A fitted model's guesses:

| Compound | Space group | System | Method | Remark | Result |
|---|---|---|---|---|---|
| film of ScCu on BeTe(110) | - | - | ML-r2SCAN | - | interfacial energy γ -0.59 J/m^2 |
| HfNb3In2C2 | P3m1, no. 156 | (11-21)-oriented surface | ML-r2SCAN | - | surface energy σ 2.03 J/m^2 |
| Ta7CoNi4Pd36 | P4/mmm, no. 123 | - | ML-r2SCAN | - | electron-phonon resistivity at 300 K 29.5 μΩ cm |
| largely disordered Al3Ti/amorphous Al2O3 gate stack | - | - | ML-r2SCAN | a learned potential made the glass | unrelaxed W_sep 1.83 J/m^2 |
| Ca6Y2Ho4O15 | C2, no. 5 | - | ML-r2SCAN | - | effective mass (holes) 3.3 m₀ |
| ZnTi6N4 | P6_3/mmc, no. 194 | neutral nitrogen monovacancy (V_N), N-rich regime | ML-r2SCAN | - | ΔEf 3.90 eV |
| CaY2OTe3 | Imm2, no. 44 | (071)-oriented surface | ML-r²SCAN+U | - | IP 5.11 eV |
| CsNa2AlO3 | Pnma, no. 62 | - | ML-r²SCANh | without LO-TO splitting | ω_max(Γ) 818 cm-1 |
| SrRh2Ga2 | Fddd, no. 70 | - | ML-r2SCAN | - | G 31.7 GPa |
| SrB2S3O13 | C2, no. 5 | (100)-oriented surface | ML-r²SCAN+rVV10 | - | surface energy σ 0.44 J/m^2 |
| Si0.34375Ge0.65625/GaP heterojunction, (110) orientation, at the in-plane lattice constant of In0.75Ga0.25P | - | - | ML-HSE06+SOC | this method failed a lab check | valence band offset of Si0.34375Ge0.65625 with respect to GaP 0.63 eV |
| BiAgOSe | P4/nmm, no. 129 | - | ML-r2SCAN | - | high-frequency dielectric constant 11.1 |
| In13Ga39Cu3Rh9 | Amm2, no. 38 | (021)-oriented surface | ML-r2SCAN | - | surface energy σ 0.87 J/m^2 |
| Al3Sc(111) on Y2O3(110) (bixbyite structure) | - | - | ML-r²SCAN+rVV10 with HSE06 band edges | - | electron Schottky barrier 1.72 eV |
| film of amorphous In2Si2O7 on MoS2 monolayer | - | - | ML-r²SCAN with hybrid band edges | a learned potential made the glass; this method failed a lab check | conduction band offset (In2Si2O7 minus MoS2) 0.30 eV |
| HgNpF6 | R-3, no. 148 | - | ML-r2SCAN | - | effective mass (holes) 18.5 m₀ |